Estimates for ideal, clean interfaces

formula  functional  remark  result
Pm-3m NbO(100) on Cmcm Sr3Sn2O7(100)  ML-predicted r2SCAN+rVV10  this method failed a lab check: work of separation  work per unit area to separate the interface into two free surfaces 2.3 J/m²
Pm3̄n V₃Sn(100) on top of Pm3̄m TbZn(110)  ML-predicted r2SCAN+rVV10  -  work per unit area to separate the interface into two free surfaces 2.9 J/m²
I4̄2d AgAlTe₂(110) on top of P6₃/mmc WSe₂(0001)  ML-predicted r2SCAN+rVV10  -  work per unit area to separate the interface into two free surfaces 0.2 J/m²
P6₃/mmc Ti₃Al(101̄0) on top of Pnma PtSi(100)  ML-predicted r2SCAN+rVV10  -  work per unit area to separate the interface into two free surfaces 4 J/m²
I4₁/amd ScVO₄(110) on top of P6₃mc AlN(101̄0)  ML-predicted r2SCAN+rVV10  -  work per unit area to separate the interface into two free surfaces 2.1 J/m²
P6₃/mcm Sc₅Si₃(0001) on top of Pnma HfSi(001)  ML-predicted r2SCAN+rVV10  -  work per unit area to separate the interface into two free surfaces 2.9 J/m²
Pnma PtGe(011) on top of Fm3̄m Rb₂Te(111)  ML-predicted r2SCAN+rVV10  this method failed a lab check: work of separation  work per unit area to separate the interface into two free surfaces 0.5 J/m²
P6₃/mmc BaAgP(101̄0) on top of Fm3̄m CaS(100)  ML-predicted r2SCAN+rVV10  -  work per unit area to separate the interface into two free surfaces 0.5 J/m²
Pm-3m YMg(100) on F-43m InP(100)  ML-predicted r2SCAN+rVV10  this method failed a lab check: work of separation  work per unit area to separate the interface into two free surfaces 3.3 J/m²
R-3m Ba2PCl(01-12) on R-3m NaYS2(0001)  ML-predicted r2SCAN+rVV10  -  work per unit area to separate the interface into two free surfaces 1 J/m²
I4/mmm NbGa₃(112) on top of Fd3̄m YIr₂(110)  ML-predicted r2SCAN+rVV10  -  work per unit area to separate the interface into two free surfaces 3.6 J/m²
Cmcm Zr₃AlN(001) on top of Fddd Ag₂SO₄(111)  ML-predicted r2SCAN+rVV10  this method failed a lab check: work of separation  work per unit area to separate the interface into two free surfaces 2.4 J/m²
interface between V(110) and Y₂Si₂O₇(111)  ML-predicted r2SCAN+rVV10  this method failed a lab check: a work of adhesion's change between two substrates  reversible work per unit area to separate the interface into two free surfaces 1.8 J/m²
interface between Ce(111) and PtSi(210)  ML-predicted r2SCAN+rVV10  this method has passed no lab check, and failed one on pairs that react  reversible work per unit area to separate the interface into two free surfaces 3.1 J/m²
P-6m2 TaN(11-20) on R-3m RbTmO2(0001)  ML-predicted r2SCAN+rVV10  this method failed a lab check: work of separation  work per unit area to separate the interface into two free surfaces 0.4 J/m²
P2₁/m MoTe₂(001) on top of Fm3̄m Cs₂ZrCl₆(111)  ML-predicted r2SCAN+rVV10  this method failed a lab check: work of separation  work per unit area to separate the interface into two free surfaces 0.2 J/m²